According to ML-r2SCAN with hybrid band edges, the a-Sc2Zr2O7–1L WSe2 interface (remark: a learned potential made the glass; this method failed a lab check) has an electron barrier of 1.54 eV.
At the ML-r2SCAN with hybrid band edges level, the a-Er2Zr2O7–4H-SiC interface (remark: a learned potential made the glass; this method failed a lab check; 4f levels left out) shows an electron barrier of 0.28 eV.
At the ML-r2SCAN with hybrid band edges level, amorphous P0.6Zr0.4O2.3 on Si3Ge (remark: a learned potential made the glass; this method failed a lab check) shows an electron barrier of 2.64 eV.
According to ML-r2SCAN with hybrid band edges, the a-Zn0.7Si0.3O1.3–GaN interface (remark: a learned potential made the glass; this method failed a lab check) has an electron barrier of 0.96 eV.
According to ML-r2SCAN with hybrid band edges, the a-Sc0.5Hf0.5O1.27N0.32–GaN interface (remark: a learned potential made the glass; this method failed a lab check) has an electron barrier of 1.30 eV.
According to ML-r2SCAN with hybrid band edges, amorphous Hf0.7Ti0.3O1.45N0.36 on monolayer WS2 (remark: a learned potential made the glass; this method failed a lab check) has an electron barrier of 0.93 eV.
According to ML-r2SCAN with hybrid band edges, the a-PTaO4–1L MoS2 interface (remark: a learned potential made the glass; this method failed a lab check) has an electron barrier of 1.27 eV.
At the ML-r2SCAN with hybrid band edges level, the a-Tm2O3–1L WSe2 interface (remark: a learned potential made the glass; this method failed a lab check; 4f levels left out) shows an electron barrier of 2.48 eV.
According to ML-r2SCAN with hybrid band edges, the a-Dy0.7Zr0.3O1.41N0.16–1L MoSe2 interface (remark: a learned potential made the glass; this method failed a lab check; 4f levels left out) has an electron barrier of 2.69 eV.
At the ML-r2SCAN with hybrid band edges level, the a-Ba0.8Zr0.2O1.2–1L MoS2 interface (remark: a learned potential made the glass; this method failed a lab check) shows an electron barrier of 3.13 eV.
At the ML-r2SCAN with hybrid band edges level, amorphous Mg1O0.73N0.18 on SiGe (remark: a learned potential made the glass; this method failed a lab check) shows an electron barrier of 0.93 eV.
At the ML-r2SCAN with hybrid band edges level, the a-B0.8Dy0.2O1.5–4H-SiC interface (remark: a learned potential made the glass; this method failed a lab check; 4f levels left out) shows an electron barrier of 2.45 eV.